# Machine-learning estimates for possibly hypothetical materials

Cr3TiSe8 in R-3m was studied in ML-r2SCAN+rVV10, where its D(EF) equals 0.46 per eV per atom.

Within ML-r²SCAN, PdInF5 in #15 is found to have a ρ_calc of 5.0 g/cm^3.

Within ML-r2SCAN+rVV10, BaIrBi in P-6m2 is found to have an ε″ (interband, 1.5 eV) of 15.

Within ML-r²SCAN, La3Dy3Al7Zn8Fe7 in #12 is found to have an unscreened Drude plasma frequency ħω_p of 2.1 eV.

Within ML-r2SCAN+rVV10, C8H17NO2 in P21 is found to have a cohesive energy (E_coh) of 4.3 eV per atom.

Ca3Pd4Cu2 in #12 was studied in ML-r²SCAN, where its density of states at the Fermi level equals 0.33 per eV per atom.

Within ML-r²SCAN, Sn2GeOsS4 in #1 is found to have a maximum e33 over all directions of 0.4 C/m2.

Within ML-r²SCAN, BaVGa2AuO8 in #15 is found to have an average volume per atom of 15 Å³ per atom.